compound; space group; case; theory; γ_surf [J/m2]
Zn14SnTe16; I-42m; (112) surface; ML-r²SCAN+rVV10; 0.50